Task: estimate the ML-HSE06+SOC result for the Zn0.25Cd0.5Mg0.25S/GaAs interface grown on Al0.5Ga0.5P(001) (remark: this method failed a lab check).
Answer: electron barrier from Zn0.25Cd0.5Mg0.25S into GaAs 0.4 eV

Q: What does ML-r2SCAN with HSE06 band edges give for the point defect Ta_U in orthorhombic Cs2UO2(P2O7) in Pmmn (in the growth regime where the defect forms most readily) (remark: further charges may be stable)?
A: The formation energy (E_F = E_g/2) is 1.9 eV.

Task: estimate the ML-r2SCAN+rVV10 result for hexagonal CsNi3S3 in P63/m.
Answer: shear modulus μ 18 GPa

Q: What does ML-DFT (r2SCAN) give for the (01-12) rhombohedral MoPd3 surface in R-3m?
A: The r2SCAN E_ad(CO) is -1.9 eV.

Q: What does ML-r2SCAN+U give for the (001) orthorhombic Ca9MnO10 surface in Cmmm?
A: The surface energy per unit area is 0.7 J m-2.

Q: What does ML-HSE06+SOC give for the In0.5Al0.5As/Cd0.0625Mg0.9375S0.75Se0.25 interface grown on InP(110) (remark: this method failed a lab check)?
A: The hole barrier from In0.5Al0.5As into Cd0.0625Mg0.9375S0.75Se0.25 is 1.8 eV.

Task: estimate the ML-DFT (r2SCAN) result for crystalline Ta3NbN4/a-Al2O3 (remark: a learned potential made the glass).
Answer: W_sep (unrelaxed) 1.0 J m-2

Q: What does ML-DFT (r2SCAN) give for tetragonal Li3Al3Sb2Te2Cl2 in P-4m2?
A: The r2SCAN electronic dielectric constant is 5.5.

Q: What does ML-r2SCAN+rVV10 give for Mg(0001) in contact with anti-CdI2-type Ta2C(01−12) (remark: this method failed a lab check)?
A: The interfacial work of separation is 2.5 J m-2.

Q: What does ML-r2SCAN+rVV10 give for MgTe(11-20) with an YMg(100) overlayer (remark: this method failed a lab check)?
A: The interfacial work of separation is 1.3 J m-2.

Task: estimate the ML-DFT (r2SCAN) result for Zn3Sn/a-ZrO2 (remark: a learned potential made the glass; this method failed a lab check).
Answer: Φ_m,eff 4.0 eV

Task: estimate the ML-r2SCAN with HSE06 band edges result for PdCu in contact with AlP(110) (remark: this method failed a lab check).
Answer: n-type SBH 0.8 eV

Q: What does ML-r2SCAN+U+rVV10 give for Li5CrBr8 in Cmmm?
A: The ΔH_f is -1.5 eV atom⁻¹.

Q: What does ML-DFT (r2SCAN) give for orthorhombic Mg3Ni4In4 in Immm?
A: The ΔH_f is -0.1 eV atom⁻¹.

Task: estimate the ML-r2SCAN+rVV10 result for a-Ta2O5-GeO2-PbO (30.3 mol% GeO2 and 18.2 mol% PbO, balance Ta2O5) (remark: a learned potential made the glass).
Answer: energy of formation ΔE_f -2.7 eV atom⁻¹

Task: estimate the ML-r2SCAN+rVV10 result for Cd(0001) on HfO2(210) (polar orthorhombic hafnia structure) (remark: this method failed a lab check).
Answer: interfacial work of separation 0.7 J m-2